formula	symmetry	theory	result
Cd4Ga2PdF16	P21/c	ML-r²SCAN	m_h 21.1 m_0
LaAlBr6	C2/c	ML-r²SCAN+rVV10	m_h 4.1 m_0
Sc7In2Ga6N15	Pm-3m	ML-HSE06 with spin-orbit coupling where it matters, averaged at 300 K, over all directions	direction-averaged hole mass from HSE06 0.74 m_0
NaHoF4	P-1	ML-r²SCAN	m_h 9.7 m_0
C24H27NO6	P1	ML-r²SCAN+rVV10	m_h 13.7 m_0
Pb3SnS4	Pmn21	ML-r²SCAN+rVV10	m_h 0.37 m_0
NaBaBS3	C2/m	ML-r²SCAN+rVV10	m_h 1.21 m_0
C19H13N	P-1	ML-r²SCAN+rVV10	m_h 6.4 m_0